ML estimates for real and hypothetical materials.

When Zr3Ir2RhGa3 [P-62m] is calculated with ML-r2SCAN meta-GGA, the stiffness coefficient c33 is 196 GPa.

We ran ML-r2SCAN with HSE06 band edges on a Ba_Mg center in BaMg2Al2Se6 [P63/m] (at the chemical potential limit most favorable to the defect) (remark: further charges may be stable) and found that its defect formation energy at the valence band maximum (q = +1) is 0.98 eV.